Estimates from a network trained on simulations (not simulated directly)

Task: estimate the ML-r2SCAN result for YTe6S8 (R-3, no. 148).
Answer: F_vib(298 K) -36 meV atom⁻¹

Q: What does ML-r2SCAN give for Zr8Co7AgB3C4 (I4/m, no. 87)?
A: The F_vib(298 K) is 22 meV atom⁻¹.

Q: What does ML-r2SCAN give for BaAs2O6 (P63/mcm)?
A: The F_vib(298 K) is 53 meV atom⁻¹.

Q: What does ML-r2SCAN give for thallium pyrovanadate (Tl4V2O7) (P-3m1, no. 164)?
A: The F_vib(298 K) is -10 meV atom⁻¹.

Q: What does ML-r2SCAN give for rubidium hexafluorohafnate (Rb2HfF6) (P-62m, no. 189)?
A: The F_vib(298 K) is -6 meV atom⁻¹.

Task: estimate the ML-r2SCAN result for Ti2Mn3Co3Cu6Te16 (P63mc, no. 186).
Answer: F_vib(298 K) -45 meV atom⁻¹

Task: estimate the ML-r2SCAN result for Pt5P3 (C2/c, no. 15).
Answer: F_vib(298 K) -23 meV atom⁻¹

Task: estimate the ML-r2SCAN result for AgBi6O4(PO4)4 (I222, no. 23).
Answer: F_vib(298 K) 38 meV atom⁻¹

Task: estimate the ML-r2SCAN result for Ag2CoInSe4 (I-4, no. 82).
Answer: F_vib(298 K) -53 meV atom⁻¹

Task: estimate the ML-r2SCAN result for PaAu2Sn (I4/mmm, no. 139).
Answer: F_vib(298 K) -84 meV atom⁻¹

Q: What does ML-r²SCAN+U give for Sb2GeO4Te (Pbcm, no. 57)?
A: The F_vib(298 K) is 12 meV atom⁻¹.

Q: What does ML-r2SCAN give for CuIn3P2Se2 (P-4m2, no. 115)?
A: The F_vib(298 K) is -28 meV atom⁻¹.

Task: estimate the ML-r²SCAN+rVV10 result for K4HgCl6 (R-3c, no. 167).
Answer: F_vib(298 K) -49 meV atom⁻¹

Q: What does ML-r2SCAN give for antifluorite magnesium plumbide?
A: The F_vib(298 K) is -33 meV atom⁻¹.

Q: What does ML-r²SCAN+rVV10 give for Sr3Ca3Cd5Sb8P2 (P3m1, no. 156)?
A: The F_vib(298 K) is -51 meV atom⁻¹.

Q: What does ML-r2SCAN give for Pd15AuBi4 (P4/mmm)?
A: The F_vib(298 K) is -53 meV atom⁻¹.